These calculated values have been blurred a little, so none is exact.

The n-type Schottky barrier that approximate r2SCAN+rVV10 with HSE06 band edges assigns to monoclinic ZnAs2(010) contacted by hexagonal ScB2(0001) (remark: this method failed a lab check: a barrier's change between two metals on one substrate) is 0.6 eV.
In the approximate r2SCAN with HSE06 band edges description of ScB12 on 3C-SiC(110) (remark: this method failed its lab check), the n-type Schottky barrier is about 0.65 eV.
Result for LaH2 on GaN(000-1) (remark: this method failed its lab check), approximate r2SCAN with HSE06 band edges level, n-type Schottky barrier: about 0.6 eV.
For F-43m NiMnSb(111) on P63/mmc LaSeF(0001) (remark: this method failed a lab check: a barrier's change between two metals on one substrate), the approximate r2SCAN+rVV10 with HSE06 band edges n-type Schottky barrier is -0.09 eV.
The n-type Schottky barrier for rhombohedral InSe(0001) contacted by orthorhombic Nb3B4(101) (remark: this method failed a lab check: a barrier's change between two metals on one substrate), according to approximate r2SCAN+rVV10 with HSE06 band edges, is 0.8 eV.
Question: For TaPt3 on 6H-SiC(000-1) (remark: this method failed its lab check), what is the n-type Schottky barrier in approximate r2SCAN with HSE06 band edges? Answer: about 1.03 eV.
The approximate r2SCAN+rVV10 with HSE06 band edges functional places the n-type Schottky barrier for Na(110) deposited on YF3(111) at 2.0 eV.
Approximate r2SCAN with HSE06 band edges | Mo2B on AlN(0001) (remark: this method failed its lab check) | n-type Schottky barrier | about 2.8 eV
For VNi3 on AlGaN2(000-1) (remark: this method failed its lab check), we find the approximate r2SCAN with HSE06 band edges n-type Schottky barrier to be 2.14 eV.
With approximate r2SCAN+rVV10 with HSE06 band edges, the n-type Schottky barrier for cubic SrTe(100) contacted by C49 ZrSi2(010) (remark: this method failed a lab check: a barrier's change between two metals on one substrate) is about -0.3 eV.
For the n-type Schottky barrier for I41md TaAs(101) on P-31m InSiTe3(0001) (remark: this method failed a lab check: a barrier's change between two metals on one substrate), the approximate r2SCAN+rVV10 with HSE06 band edges value is 0.3 eV.
In this work, the n-type Schottky barrier for Fm-3m NbN(100) on R-3m B6As(10-11) (remark: this method failed a lab check: a barrier's change between two metals on one substrate) at the approximate r2SCAN+rVV10 with HSE06 band edges level is about 2.45 eV.
Approximate r2SCAN+rVV10 with HSE06 band edges | 1L GaTe in contact with Mo(110) (remark: this method failed a lab check: a barrier's change between two contacts, against spectra) | n-type Schottky barrier | about 0.47 eV
This section concerns IrTe2 on 4H-SiC(000-1) (remark: this method failed its lab check), whose n-type Schottky barrier in approximate r2SCAN with HSE06 band edges is about 1.7 eV.
Within the approximate r2SCAN+rVV10 with HSE06 band edges approximation, the n-type Schottky barrier for rhombohedral ZnGeO3(0001) contacted by cubic ScAl3(111) (remark: this method failed a lab check: a barrier's change between two metals on one substrate) takes the value 0.91 eV.
This section concerns CaAl2 on AlGaN2(0001) (remark: this method failed its lab check), whose n-type Schottky barrier in approximate r2SCAN with HSE06 band edges is about 1.07 eV.
Going by approximate r2SCAN+rVV10 with HSE06 band edges, the n-type Schottky barrier for tetragonal LuPO4(100) contacted by fcc Cu(111) (remark: this method failed a lab check: a barrier's change between two metals on one substrate) should be about 3.9 eV.
Method: approximate r2SCAN with HSE06 band edges; property: n-type Schottky barrier; structure: Re on In2AsP(110) (remark: this method failed a lab check: a barrier's change between two contacts on one III–V crystal; this method failed a lab check: a barrier's change between two nitrides or other such compounds on Si or Ge); value: about -0.30 eV.
